| Formula | Method | Remark | Work of interfacial separation [J/m²] |
|---|---|---|---|
| TaBO4(100) (I4_1/amd)/ZnS(110) (F-43m) interface | ML-r2SCAN+rVV10 | this method failed a lab check | 0.79 |
| In(101) (I4/mmm)/MgH2(110) (P4_2/mnm) interface | ML-r2SCAN+rVV10 | this method failed a lab check | 0.50 |